Task: estimate the ML-RPBE result for a (100) slab of barium silver germanide BaAg6Ge12 in P4/n.
Answer: H adsorption energy (RPBE) 0.0 eV